Estimates only: a machine-learned model predicted what each named method would give, and no value below is a calculation or measurement. Some random noise has been added.

What does estimated r2SCAN+rVV10 give for the relaxed interfacial work of separation of an interface holding O at an areal density of 9.9 nm^-2 between Ni(111) and bismite-type Bi2O3(-101) (remark: this method failed a lab check: a work of adhesion's change between two substrates)? 0.6 J/m².
For a system consisting of Cu(111) in contact with Al-ended 211 MAX-type Nb2AlC(0001) across an interface containing F at 10.7 atoms per nm² (remark: this method has passed no lab check, and failed one on pairs that react), the estimated r2SCAN+rVV10 relaxed work of separation (impurity left on the energetically preferred surface) is 0.5 J/m².
We consider the Co(0001)/HfO2(111) (baddeleyite structure) interface with 14.4 atoms of F per square nanometre (remark: not checked against measurements), for which the estimated r2SCAN relaxed separation energy per unit area is 0.5 J/m².
For Os(0001) bonded to rutile-type GeO2(110) with H at 1/4 monolayer coverage in between (remark: not checked against measurements), the relaxed work of adhesion expected from estimated r2SCAN is about 0.0 J/m2.
In the estimated r2SCAN description of the TiN(001)/LaAlO3(11-20) (rhombohedral perovskite structure) boundary decorated with F at 4.9 atoms per nm² (remark: not checked against measurements), the work of separation (relaxed separated slabs minus the joined interface, per unit area, with the impurity on its preferred side) is 1.50 J/m2.
The short answer is that the estimated r2SCAN relaxed work of adhesion for the In(101)/LaGaO3(120) (orthorhombic perovskite structure) stack with 9.5 atoms/nm² of Cl between the layers (remark: not checked against measurements) is 0.7 J/m2.
The estimated r2SCAN+rVV10 prediction for the work of separation of the Ag(001)/SrO(001) (rock salt structure) interface after the addition of 7.6 atoms of Cl per square nanometre (remark: this method failed a lab check: a work of adhesion's change between two substrates) is about 0.8 J/m2.
The short answer is that the estimated r2SCAN relaxed work of separation (impurity left on the energetically preferred surface) for Ir(001) on ZrSiO4(100) (zircon structure) with 1.7e14 atoms/cm² of F trapped beneath the film (remark: not checked against measurements) is 0.66 J/m².
